Surrogate-model predictions for possibly hypothetical materials (not first-principles results)

cubic LaSn₃(100)/cubic MgS(100) contact by ML-r2SCAN+rVV10 with HSE06 band edges (remark: this method failed a lab check) → electron injection barrier 1.03 eV
L12 VIr₃(100)/tetragonal Ba₄Sb₂O(001) contact by ML-r2SCAN+rVV10 with HSE06 band edges (remark: this method failed a lab check) → electron injection barrier -0.06 eV
cubic RhSi(100)/tetragonal ScVO₄(110) contact by ML-r2SCAN+rVV10 with HSE06 band edges (remark: this method failed a lab check) → electron injection barrier 0.35 eV
hexagonal PtSb(10-10)/cubic CdSe(111)A contact, fit 2 by ML-r2SCAN+rVV10 with HSE06 band edges (remark: this method failed a lab check) → electron injection barrier 0.33 eV
orthorhombic PtSi(101)/rhombohedral Al₂O₃(0001) contact by ML-r2SCAN+rVV10 with HSE06 band edges (remark: this method failed a lab check) → electron injection barrier 5.01 eV
I4/mmm Gd2BiO2(103) on Pnnm CaBr2(100) by ML-r2SCAN+rVV10 with HSE06 band edges (remark: this method failed a lab check; 4f levels left out) → electron injection barrier 2.32 eV
I41md NbAs(001) on Cmcm KCuO2(110) by ML-r2SCAN+rVV10 with HSE06 band edges (remark: this method failed a lab check) → electron injection barrier 0.40 eV
P4/mmm Sr2Nb5O9(001) on P-3m1 ZrSe2(0001), fit 2 by ML-r2SCAN+rVV10 with HSE06 band edges (remark: this method failed a lab check) → electron injection barrier 0.18 eV